Surrogate-model predictions

Crystal, Symmetry, System, Method, Remark, Result
wurtzite AlN, "P6₃mc, #186", H–Sr defect pair (Hᵢ–Sr(Al)), ML-estimated HSE06, shallow levels aren't counted, transition level below conduction band (+2/+1) 5.37 eV
HfZrO₄, "Pc, #7", "vacancy–Al defect pair (VO–AlHf), long-range-ordered alloy", surrogate HSE06, shallow levels aren't counted, transition level below conduction band (0/-1) 1.21 eV
anatase TiO₂, "I4₁/amd, #141", O–Ni defect pair (Oᵢ–Niᵢ), surrogate HSE06, shallow levels aren't counted, transition level below conduction band (+1/-1) 0.96 eV
diamond cubic Si, Fd-3m, Br on Si's site next to interstitial H, ML-predicted HSE06, shallow levels aren't counted, transition level below conduction band (+2/+1) 0.5 eV
zinc blende GaAs, "F4̄3m, #216", Ge–As defect pair (GeGa–AsGa), ML-estimated HSE06, shallow levels aren't counted, transition level below conduction band (+2/+1) 0.83 eV
C, Fd-3m, Sn on C's site next to interstitial Cl, estimated HSE06, shallow levels aren't counted, transition level below conduction band (0/-1) 1.19 eV
2H-MoS2, P63/mmc, Mo on S's site next to interstitial Mo, ML-HSE06, shallow levels aren't counted, transition level below conduction band (+2/+1) 0.62 eV